| formula | functional | remark | Schottky barrier to the conduction band [eV] |
|---|---|---|---|
| monolayer SnO on Y(10-10) | ML-r2SCAN+rVV10 with HSE06 band edges | this method failed a lab check | 1.7 |
| ML tin monosulfide on a titanium ditelluride electrode | ML-r2SCAN+rVV10 with HSE06 band edges | this method failed a lab check | 1.7 |
| ML tin diselenide on an aluminum(111) electrode | ML-r2SCAN+rVV10 with HSE06 band edges | this method failed a lab check | 0.4 |
| monolayer MoSi2N4 on Cu(110) | ML-r2SCAN+rVV10 with HSE06 band edges | this method failed a lab check | 0.0 |